According to ML-r2SCAN + spin-orbit coupling, ordered Sr0.5Ca0.5O (R-3m) has a r2SCAN gap with the coupling of 3.9 eV.
According to ML-r2SCAN + spin-orbit coupling, Ca4Al6Pb4Se17 (P21) has a r2SCAN gap with the coupling of 2.0 eV.
At the ML-r2SCAN + spin-orbit coupling level, In7AlP8 (F-43m) shows a r2SCAN gap with the coupling of 1.4 eV.
According to ML-r2SCAN + spin-orbit coupling, ZnSb2 (Pna21) has a r2SCAN gap with the coupling of 0.8 eV.
According to ML-r2SCAN + spin-orbit coupling, Si5O9Te (P21) has a r2SCAN gap with the coupling of 3.6 eV.
According to ML-r2SCAN + spin-orbit coupling, Na3BaSn2Sb2As (P-1) has a r2SCAN gap with the coupling of 0.5 eV.
At the ML-r2SCAN + spin-orbit coupling level, Rb2TiF2Cl4 (P-1) shows a r2SCAN gap with the coupling of 2.8 eV.
According to ML-r2SCAN + spin-orbit coupling, DyTl5Ga3Cl5F12 (P1) (remark: 4f levels left out) has a r2SCAN gap with the coupling of 4.2 eV.
According to ML-r2SCAN + spin-orbit coupling, RbSrBr3 (Cmcm) has a r2SCAN gap with the coupling of 4.9 eV.
According to ML-r2SCAN + spin-orbit coupling, Al2PSe4 (P4/nnc) has a r2SCAN gap with the coupling of 2.1 eV.
At the ML-r2SCAN + spin-orbit coupling level, Cd4BeS5 (R3m) shows a r2SCAN gap with the coupling of 1.7 eV.
At the ML-r2SCAN + spin-orbit coupling level, C10H4I4N2O2 (C2/c) shows a r2SCAN gap with the coupling of 2.3 eV.
At the ML-r2SCAN + spin-orbit coupling level, Rb2CaMgSb2 (P-4m2) shows a r2SCAN gap with the coupling of 1.6 eV.
At the ML-r2SCAN + spin-orbit coupling level, Na4UO5 (I4/m) shows a r2SCAN gap with the coupling of 2.0 eV.
At the ML-r2SCAN + spin-orbit coupling level, RbBe2AlF8 (R-3m) shows a r2SCAN gap with the coupling of 8.2 eV.
At the ML-r2SCAN + spin-orbit coupling level, K2NaLi2AgF6 (P321) shows a r2SCAN gap with the coupling of 3.5 eV.